Panel (b): CuSnO2, room-temperature ML-estimated total thermal conductivity 4.4 W/(m K).
Room-temperature ML-estimated thermal conductivity of SnCd<sub>0.29</sub>Pb<sub>0.71</sub>S<sub>2</sub>: 0.82 W m⁻¹ K⁻¹
Zn<sub>0.03</sub>Be<sub>2.97</sub>Sb<sub>2</sub>? ML-estimated heat conductivity is 0.123 W/(cm K).
Right, the ML-estimated room-temperature thermal conductivity of YAgW<sub>2</sub>O<sub>8</sub> (#15) is 1.9 W/m·K.
Yes — the room-temperature ML-estimated thermal conductivity of CsAg<sub>9</sub>Te<sub>5</sub> is 0.00205 W/(cm K).
Ta1.8V0.2PdS6 is described by an ML-estimated thermal conductivity of 4.88 W/(m K).
Actually the ML-estimated room-temperature thermal conductivity of cesium trifluorozincate is 1.49 W/(m K).
Assume the ML-estimated heat conductivity of Na3Nb2I3Cl10 is 1.72 W/(m K).